Values estimated by a neural network for known or invented materials (not simulated directly)

When SnTcPa (P-62m, hexagonal) is calculated with ML-DFT-r2SCAN, the DOS at EF is 0.8 per eV per atom.